Machine-learning estimates, not calculations

Calculations on the Cu_i-Br_O complex in monoclinic hafnium oxide (P21/c, no. 14) with surrogate HSE yield a binding energy of the complex (positive means attraction) for neutral pair from neutral constituents of 1.45 eV.
Calculations on the Cr_i-O_C complex in 4H-silicon carbide with ML-predicted HSE yield a binding energy of the complex (positive means attraction) for EF at the CBM of 1.71 eV.